{"compound": "BaSr2MgSi2O8", "space_group": "#164", "system": "cobalt-on-magnesium substitution, in the growth that favours it most", "method": "ML-r²SCAN with HSE06 band edges", "remark": "further charges may be stable", "formation energy ΔEf with the Fermi level at the center of the bandgap [eV]": 0.35}
{"compound": "Ba3GaSiRuO5", "space_group": "Pnma", "method": "ML-r²SCAN+rVV10, averaged at 300 K", "average hole effective mass [m₀]": 2.73}
{"compound": "amorphous Ta-doped SiO2 (13 cation % Ta)", "method": "ML-r²SCAN+rVV10", "remark": "a learned potential made the glass", "ρ [g/cm³]": 2.92}
{"compound": "Zr2FeRh5B2", "space_group": "#127", "method": "ML-GGA-PBEsol", "electrical resistivity at 300 K [μΩ-cm]": 50}